KF(H2O)2 homobilayer by ML-r²SCAN+rVV10 (remark: this method failed a lab check) => ideal work of separation 0.56 J/m2
SrHBr homobilayer by ML-r²SCAN+rVV10 (remark: this method failed a lab check) => ideal work of separation 0.32 J/m2
bilayer CrTe2Se by ML-r²SCAN+rVV10 (remark: this method failed a lab check) => ideal work of separation 0.39 J/m2
BL P2S3 (SG #2) by ML-r²SCAN+rVV10 (remark: this method failed a lab check) => ideal work of separation 0.23 J/m2
Hf3Te2 homobilayer by ML-r²SCAN+rVV10 (remark: this method failed a lab check) => ideal work of separation 0.46 J/m2
Pt2TlS3 homobilayer by ML-r²SCAN+rVV10 (remark: this method failed a lab check) => ideal work of separation 0.49 J/m2
FeS homobilayer by ML-r²SCAN+rVV10 (remark: this method failed a lab check) => ideal work of separation 0.33 J/m2
Si2Se3O10 homobilayer by ML-r²SCAN+rVV10 (remark: this method failed a lab check) => ideal work of separation 0.35 J/m2